Surrogate-model predictions

formula & symmetry & case & functional & remark & result \\
\hline
theta-alumina & C2/m & In_Al-Sn_Al & ML-predicted DFT-HSE06 & shallow levels aren't counted & (+1/−1) thermodynamic transition level above the valence band edge 5.05 eV \\
α-quartz SiO2 & P3221 & C on O's site next to interstitial O & surrogate DFT-HSE06 & shallow levels aren't counted & (+2/+1) thermodynamic transition level above the valence band edge 1.81 eV \\
4H-silicon carbide & - & B_C-N_i & ML-estimated DFT-HSE06 & shallow levels aren't counted & (+3/+2) thermodynamic transition level above the valence band edge 0.16 eV \\